Surrogate-model predictions

At the ML-estimated r²SCAN+rVV10 level, P6/mmm MgB2(10-11) on Cmcm NbB(111) shows a work of separation of 3.32 J/m2.
At the ML-estimated r²SCAN+rVV10 level, K$_2$S (110) covered by ferroelectric orthorhombic HfO$_2$ (100) shows a work of separation of 0.94 J/m2.
At the ML-estimated r²SCAN+rVV10 level, Ba$_3$P$_4$ (110) covered by FePt (001) (remark: this method failed a lab check: work of separation) shows a work of separation of 2.21 J/m2.
According to ML-estimated r²SCAN+rVV10, LaPb$_3$ (111) covered by TiSi$_2$ (010) [Cmcm] has a work of separation of 2 J/m2.